These calculated values have been blurred a little, so none is exact.

Modelling a GaSe/Sb2Te3 heterobilayer (remark: this method failed a lab check: barrier for holes) with approximate r2SCAN+rVV10 with HSE06 band edges, one finds that the valence band discontinuity ΔEv (positive if higher in Sb2Te3) is about 1.18 eV.
Checked the approximate r2SCAN+rVV10 with HSE06 band edges conduction band discontinuity ΔEc (positive if higher in MoSe2) for a MoSe2/WS2 heterobilayer and got about -0.26 eV.
Entry for the (C_Si + O_i) complex in alpha-quartz silicon dioxide: approximate DFT-HSE06 metastable Ec − ε(-1/0) = about 3.07 eV.
The value we adopt for the approximate PBE0 ε(-2/0) − Ev of the (Al_Hf + In_Hf) complex in m-hafnium dioxide (remark: the host may rearrange around Al_Hf–In_Hf(0)) is about 1.9 eV.
Approximate DFT-HSE06 puts the binding energy (positive if bound) for Fermi level at the host's own trapped hole's level for interstitial H next to interstitial H in HfZrO4 (Pc, an ordered alloy) at about -0.2 eV.
Evaluating the acceptor ionization energy (-1/0) for a vacancy of O next to a vacancy of O in wurtzite BeO (P63mc) with approximate PBE0 gives 8.03 eV.
Estimated lowest energy found relative to the nearest-neighbour configuration for defects 4.9 Å apart in charge state 0 for the (Cd_In + Se_P) complex in indium(III) phosphide (approximate DFT-r2SCAN): about 0.1 eV.
At the approximate DFT-r2SCAN level, the activation energy of the diffusion coefficient for Ga migration by the vacancy mechanism in Cu (Fm-3m, fcc, on Cu's site, paired with a vacancy of Cu) is 2.0 eV.
For reference, the approximate DFT-r2SCAN Gibbs free energy of grain boundary segregation for ruthenium containing dissolved fluorine at 650 kelvin is about -1.7 eV.
For the electron Schottky barrier of Pnma MoO3(100) contacted by Im-3m Fe(110) (remark: this method failed a lab check: a barrier's change between two metals on one substrate), approximate r2SCAN+rVV10 with HSE06 band edges yields 0.10 eV.
